Estimated by a model fitted to DFT

We ran ML-r2SCAN+rVV10 on Ga(100) (Cmce) grown on BiTi8O7(010) (Cmmm) and found that its work of separation per unit area is 1.43 J/m^2.

We ran ML-r2SCAN+rVV10 on Pm-3m TbHg(111) on P4/mmm TaRu(110) and found that its work of separation per unit area is 3.17 J/m^2.

When GaAs(110) (F-43m) grown on DyNiSb(110) (F-43m) is calculated with ML-r2SCAN+rVV10, the work of separation per unit area is 1.29 J/m^2.

We ran ML-r2SCAN+rVV10 on MnP-type PtSi(210) with a V(110) overlayer (remark: this method has passed no lab check, and failed one on pairs that react) and found that its interface separation energy is 3.86 J/m^2.

We ran ML-r2SCAN+rVV10 on F-43m CdS(110) on P63/mmc BN(0001) and found that its work of separation per unit area is 0.25 J/m^2.

We ran ML-r2SCAN+rVV10 on Pm-3m Pd3Sn(110) on Pm-3n Mo3Si(110) and found that its work of separation per unit area is 4.55 J/m^2.

We ran ML-r2SCAN+rVV10 on IrO2(110) (P42/mnm) grown on MgV2O6(001) (C2/m) (remark: this method failed a lab check: work of separation) and found that its work of separation per unit area is 1.58 J/m^2.

When Pnma MoO3(100) on Pnma LaGaO3(100) is calculated with ML-r2SCAN+rVV10, the work of separation per unit area is 0.66 J/m^2.